Surrogate-model predictions for possibly hypothetical materials

## Na(110) deposited on ZrO2(110) (polar orthorhombic hafnia structure)
ML-r²SCAN+rVV10 with HSE06 band edges results
Schottky barrier Φn: 1.05 eV

## cubic Hf2Sc21B6 (hafnium scandium boride) in Fm-3m, single Sc ↔ Hf site swap, charge: 0
ML-r2SCAN results
formation energy of a close antisite pair: 0.22 eV